# Estimates from a network trained on simulations for known or invented materials (not first-principles results)

KRaEuWO6 (No. 216), native O interstitial
functional: ML-r²SCAN with HSE06 band edges
remark: further charges may be stable
(1+/0) thermodynamic transition level below the conduction band edge: 2.17 eV

Cs2GeO3 (No. 12)
functional: ML-r²SCAN+rVV10
E: 33.5 GPa